Estimates from a network trained on simulations for real and hypothetical materials (not simulated directly):

Calculations on Ca2(WO4)F [Pbcm] with ML-r2SCAN yield a static relative permittivity of 14.4. Calculations on Au6MnSn2 [P-62m] with ML-r2SCAN yield a bulk modulus B_0 of 109 GPa. With ML-r2SCAN+rVV10 with HSE06 band edges, we obtain for R-3m Sb(0001) on P42/mnm SnO2(101) (remark: this method failed a lab check) an n-type Schottky barrier height of -0.11 eV. Calculations on the (10-1) surface of YGa3Te6 [P2/m] with ML-r2SCAN+rVV10 yield an ionization potential (IP) of 5.24 eV. With an ML model of a learned potential, we obtain for amorphous Si50Y30Al20 oxide a mass density of 3.28 g/cm3. With ML-r2SCAN+U, we obtain for the (101) surface of calcium oxalate (CaC2O4) [C2/m] (from the bulk band edges) an ionization potential (IP) of 6.99 eV. Calculations on K9Ti5ON9 [Ima2] with ML-r2SCAN yield an electronic dielectric constant of 4.49. Calculations on 1L-HfSe2 supported on Ni(111) with ML-r2SCAN+rVV10 with HSE06 band edges (remark: this method failed a lab check) yield an n-type Schottky barrier height of 0.23 eV.